Surrogate-model predictions for materials that may not exist

| compound | theory | mass density [g cm⁻³] |
|---|---|---|
| silicon yttrium oxynitride glass (Si0.88Y0.12O1.798N0.095) | an ML model of a learned potential | 2.6 |
| Si0.81Al0.1Ta0.09Ox glass | an ML model of a learned potential | 2.7 |
| amorphous Si53Al31Ta16 oxynitride with 11% N | an ML model of a learned potential | 3.4 |
| Si0.65Ti0.21Al0.14O1.93 glass | an ML model of a learned potential | 2.4 |
| Se0.77Ga0.18Si0.05 glass | an ML model of a learned potential | 4.2 |
| amorphous Ge24Si9S67 | an ML model of a learned potential | 2.2 |
| S0.74Ge0.14Te0.12 glass | an ML model of a learned potential | 2.8 |
| Se0.68Te0.22Ge0.1 glass | an ML model of a learned potential | 4.5 |